Task: estimate the ML-r2SCAN meta-GGA result for Sn₂ZnNi₉ in P4/mmm.
Answer: shear modulus G 83 GPa

Q: What does ML-r2SCAN meta-GGA give for ScBiSb₂O₈ in P-1 (temp. 300 K)?
A: The isotopically pure lattice thermal conductivity is 4.9 W/(m·K).

Task: estimate the ML-r²SCAN+rVV10 result for bilayer VBrTe₄ (remark: this method failed a lab check).
Answer: work of adhesion 0.307 J/m²

Q: What does ML-r²SCAN+rVV10 with HSE06 band edges give for the Os(0001)/Li₂O(111) interface?
A: The n-type Schottky barrier is 5.40 eV.

Task: estimate the ML-r²SCAN+rVV10 result for BiTaO4 in Pbcn (temperature: 300).
Answer: directionally averaged lattice thermal conductivity κ_l at 300 K for a monoisotopic composition (Peierls–Boltzmann equation, r2SCAN) 2.02 W/(m·K)

Q: What does ML-r²SCAN+rVV10 give for non-crystalline Ga₃₁.₆Si₁₁.₇O₂₉N₂₇.₈ (remark: a learned potential made the glass)?
A: The elastic modulus is 139 GPa.

Task: estimate the ML-r²SCAN+rVV10 result for Fm-3m NaCl(100) on P21/c LaTaO4(100) (remark: this method failed a lab check).
Answer: interfacial work of separation 0.62 J/m²

Task: estimate the ML-r2SCAN meta-GGA result for LaOs2GeSi in I4mm.
Answer: bulk modulus B 146 GPa

Q: What does ML-r2SCAN meta-GGA give for ZrScCSe in P-6m2?
A: The electron-phonon resistivity at 300 K is 29.7 μΩ cm.

Task: estimate the ML-r2SCAN meta-GGA result for the BiAlGa₃LiO₆ (100) surface in C2.
Answer: surface formation energy 0.87 J/m²

Task: estimate the ML-r²SCAN with HSE06 band edges result for Li vacancy in Li6LaAs3 in Pnma (in the growth that favours it most) (remark: further charges may be stable).
Answer: energy of defect formation with the Fermi level at the gap centre 0.12 eV

Q: What does an ML model of a dielectric-dependent hybrid with spin–orbit coupling give for the interface of CaHf₀.₂₅Ti₀.₇₅O₃ with NaTaO₃ grown on BaHf₀.₅Ge₀.₅O₃(001) (remark: this method failed a lab check)?
A: The conduction-band offset (NaTaO₃ minus CaHf₀.₂₅Ti₀.₇₅O₃) is 0.04 eV.

Q: What does ML-r²SCAN and r²SCAN+rVV10 give for CaTl₄SbRhCl₁₄ in R3?
A: The ε_inf is 4.01.

Q: What does ML-r2SCAN meta-GGA give for ReMo₅TbSe₂S₆ in P1?
A: The effective mass of holes is 2.46 m_e.

Task: estimate the ML-r2SCAN meta-GGA result for the FeTa₂ThLaSi (001) surface in P-4m2.
Answer: surface formation energy 0.86 J/m²

Task: estimate the ML-r²SCAN+rVV10 result for the GaLa (010) surface in Pnma.
Answer: surface formation energy 1.05 J/m²